Surrogate-model predictions

formula	space group	case	functional	remark	result
HfZrO4	Pc	Al_Zr substitution paired with an As_Zr substitution, an ordered alloy	ML-HSE06	-	binding energy (positive if they attract) (Al_Zr(-1) + As_Zr(+1) → Al_Zr–As_Zr(0)) 0.51 eV
wurtzite AlN	-	Mn-on-Al substitution paired with a single C atom replacing N at nearest-neighbour distance	estimated HSE06	-	binding energy (positive if they attract) (C_N(+3) + Mn_Al(+2) → C_N–Mn_Al(+5)) 0.26 eV
monoclinic HfO2	-	N in place of one O atom next to Re in place of one Hf atom	surrogate HSE06	-	fixed-charge binding energy for N_O(+5) + Re_Hf(+3) → N_O–Re_Hf(+8) -2.66 eV
In2O3	Ia-3	migration of interstitial Ga, bixbyite, charge +1	surrogate HSE06	-	migration barrier 1.22 eV
rhombohedral LaAlO3	R-3c	1NN complex of Li occupying one La site with the Si_Al substitutional defect	ML-estimated HSE06	shallow levels aren't counted	+2/+1 level relative to the VBM 0.21 eV
beta-Ga2O3	-	Zn on the Ga site beside W substituting for Ga	ML-estimated HSE06	-	binding energy (positive if they attract) (between neutral defects) 3.06 eV
4H-SiC	-	Cr_C substitutional defect paired with C occupying one Si site at nearest-neighbour distance	ML-predicted HSE06	shallow levels aren't counted	location of ε(+1/0) above the valence band edge 1.53 eV
α-GaN	-	vacancy of Ga next to a vacancy of Ga	ML-HSE06	shallow levels aren't counted	transition level above valence band (-3/-4) 2.67 eV
CaF2	Fm-3m	O on F's site next to interstitial vanadium (V, which isn't a vacancy)	surrogate HSE06	-	pairing energy (O_F⁺ + vanadium_i²⁺ -> (O_F–vanadium_i)³⁺, > 0 is attractive) -0.69 eV
α-quartz GeO2	P3121	Na_Ge-V_Ge pair	surrogate HSE06	-	binding energy (positive if they attract) (Fermi level at mid-gap) 3.33 eV
zinc-blende GaAs	F-43m	Nb on Ga's site next to interstitial vanadium (V, which isn't a vacancy)	ML-estimated HSE06	-	binding energy (positive if they attract) (Nb_Ga(0) + vanadium_i(+1) → Nb_Ga–vanadium_i(+1)) 0.6 eV
wurtzite BeO	-	Br_O–V_O complex in the +3 charge state	ML-r2SCAN	-	migration barrier 2.89 eV
theta-Al2O3	-	W atom occupying an Al site beside a Cu atom occupying an Al site	estimated HSE06	-	binding energy (positive if they attract) (Fermi level at mid-gap) 1.36 eV
2H-MoS2	P63/mmc	nearest-neighbour pair of Si at a site normally held by S and interstitial H	ML-predicted HSE06	shallow levels aren't counted	thermodynamic charge transition level (+1/0) from the valence band 0.03 eV
h-BN	P63/mmc	Ga on B's site next to interstitial C	surrogate HSE06	shallow levels aren't counted	+1/0 charge-state transition energy above the VBM 1.82 eV
monoclinic ZrO2	-	Ti at a site normally held by Zr adjacent to the Li interstitial	ML-estimated HSE06	shallow levels aren't counted	+1/0 level, VBM-referenced 3.38 eV
cubic InP	F-43m	Fe on In's site next to a vacancy of P	ML-HSE06	-	binding energy (attraction positive) for Fe_In(-1) + v_P(0) → Fe_In–v_P(-1) 0.76 eV
2H-WSe2	-	Ta at a W site next to an extra, interstitial Cu atom	estimated HSE06	-	defect-pair binding energy for Ta_W(-1) + Cu_i(+1) → Ta_W–Cu_i(0) 0.5 eV
anatase (TiO2)	-	Sn at a site normally held by Ti immediately neighbouring Mn occupying one Ti site	ML-predicted HSE06	shallow levels aren't counted	thermodynamic 0/-1 level above the valence band 2.34 eV
diamond	-	scandium on the carbon site beside substitutional indium on the carbon sublattice	ML-estimated HSE06	shallow levels aren't counted	thermodynamic charge transition level (-1/-2) from the valence band 5.3 eV